# Learned estimates of DFT results for materials that may not exist (not first-principles results)

We ran ML-DFT-r2SCAN on Ca1 Sn5 (P-3m1, trigonal) and found that its predicted bandgap is 0.00 eV.
When a (110)-oriented surface of Ag5 Al6 Au1 Ga1 Zn17 (I-42d, tetragonal) is calculated with ML-DFT-r2SCAN, the work function is 4.38 eV.